Se2Pd3InGe4 [P-4m2] by ML-r²SCAN => free-carrier plasma energy without interband screening 3.78 eV
Sc4Pt2InAl [R-3m] by ML-r²SCAN => free-carrier plasma energy without interband screening 3.91 eV
Rh4ScSr2As3 [P-4m2] by ML-r²SCAN => free-carrier plasma energy without interband screening 2.79 eV
Rh3Zn7 [Im-3m] by ML-r²SCAN => free-carrier plasma energy without interband screening 4.94 eV
SnAgLi3 [R3m] by ML-r²SCAN => free-carrier plasma energy without interband screening 4.35 eV
NiLa2 [Pnma] by ML-r²SCAN => free-carrier plasma energy without interband screening 2.81 eV
La4As3 [I-43d] by ML-r²SCAN+rVV10 => free-carrier plasma energy without interband screening 2.27 eV
Al4AuYSi2 [R-3m] by ML-r²SCAN => free-carrier plasma energy without interband screening 4.11 eV